Output of a DFT surrogate for possibly hypothetical materials.

ML-DFT-r2SCAN run on C2H8N4O3 (P21/c) finished: cohesive energy (E_coh) = 4.1 eV atom⁻¹
ML-DFT-r2SCAN run on MnCo3Ag4Rh4F24 (R-3c), evaluated at temperature T = 300 K finished: lattice thermal diffusivity (D_lat) = 0.5 mm²/s